ML estimates for real and hypothetical materials (not first-principles results)

ML-r²SCAN+rVV10 run on lanthanum yttrium sulfide (Cmcm, no. 63), (021) facet, from the bulk band edges finished: E_vac − E_VBM = 6.23 eV
ML-r²SCAN+rVV10 run on Cs₅TlCl₆ (C2/m, no. 12) finished: hole effective mass = 9.4 m_0